ML-r²SCAN+rVV10 gives P63/mmc Ta3AlC2(0001) on I-43m Li3NbO4(100) (remark: this method failed a lab check) a work of separation (WoS) of 1.66 J/m^2.

ML-r²SCAN+rVV10 predicts that KH(100) [Fm-3m] with a CoSi2(110) [Fm-3m] overlayer (remark: this method failed a lab check) has a work of separation (WoS) of 0.57 J/m^2.

ML-r²SCAN+rVV10 predicts that Nb6C5(110) [C2/m] with a Na(100) [Im-3m] overlayer (remark: this method failed a lab check) has a work of separation (WoS) of 1.42 J/m^2.

ML-r²SCAN+rVV10 predicts that P-4m2 InGaP2(100) [zincblende (110)] on Pnma LaAsTe(001) (remark: this method failed a lab check) has a work of separation (WoS) of 0.75 J/m^2.